Machine-learning estimates for real and hypothetical materials:

crystal & symmetry & theory & highest thickness-shear piezoelectric coupling K² [%] \\
\hline
monoclinic Sb3Ga3SiSe8 & Cc & ML-r²SCAN & 2.3 \\
monoclinic MgAlS(PS4) & Cc & ML-r²SCAN+U and HSE06 & 1.7 \\
monoclinic MgIn2Te2Se2 & C2 & ML-r²SCAN+rVV10 and r²SCAN & 2.2 \\
tetragonal Ho2Tm4Ge3Te12 & I-4 & ML-r²SCAN+rVV10 and r²SCAN & 2.7 \\
Mg2SSe & P3m1 & ML-r²SCAN+rVV10 and r²SCAN & 9.4 \\
tetragonal Ag3Ga3SiTe8 & P-4 & ML-r²SCAN & 0.5 \\
tetragonal Cu3Ga3SnSe8 & P-4 & ML-r²SCAN & 0.2 \\
trigonal ScSiBO5 & P3_1 & ML-r²SCAN & 1.2 \\
Ra8H4C5Br12O6 & Pc & ML-r²SCAN+rVV10 and r²SCAN & 1.5 \\
CsGaSb2 & Aem2 & ML-r²SCAN+rVV10 and r²SCAN & 1.4 \\
monoclinic Ca4O(AsO4)2 & P2_1 & ML-r²SCAN & 0.7 \\
monoclinic ordered Sc0.25Ga0.75N & Cm & ML-r²SCAN & 5.4 \\
tetragonal Ag2BeSnSe4 & I-42m & ML-r²SCAN & 0.7 \\
monoclinic Y4Zr4Sn2B2O21 & Pm & ML-r²SCAN & 6.5 \\
monoclinic ZnIn2Te2S2 & C2 & ML-r²SCAN+rVV10 and r²SCAN & 2.2 \\
tetragonal ordered Mg0.5Hg0.5SiP2 & I-4 & ML-r²SCAN & 0.7 \\
hexagonal BaP & P-62m & ML-r²SCAN & 0.6 \\
orthorhombic Pb2ZnI4 & Pmn2_1 & ML-r²SCAN+rVV10 and r²SCAN & 1.5 \\
orthorhombic C4H6SnO5 & Pmn2_1 & ML-r²SCAN+rVV10 and HSE06 & 5.8 \\
MgGeN2 & Pna21 & ML-r²SCAN & 8.6 \\
triclinic LaTiN3 & P1 & ML-r²SCAN & 15.1 \\
Ag2CuSnSe4 & I-42m & ML-r²SCAN & 1.1 \\
hexagonal Ca4OBr6 & P6_3mc & ML-r²SCAN+rVV10 and r²SCAN & 0.4 \\
Cu4TiSe4 & I-42m & ML-r²SCAN & 0.4 \\
monoclinic MgZn3CrO8 & Cm & ML-r²SCAN+U and HSE06 & 7.1 \\
rhombohedral Li7TaO6 & R3 & ML-r²SCAN & 6.7 \\
Ag2Ga2TeSe3 & C2 & ML-r²SCAN+rVV10 and r²SCAN & 2.4 \\
trigonal potassium nickel(IV) periodate & P312 & ML-r²SCAN & 1.2 \\
rhombohedral MgGaPS & R3m & ML-r²SCAN & 0.8 \\
Sr2Ag2TePoF2 & P4mm & ML-r²SCAN & 0.0 \\
IrSbSe & P213 & ML-r²SCAN & 0.0 \\
tetragonal CrGeRuO6 & P4_2nm & ML-r²SCAN+U and HSE06 & 0.3 \\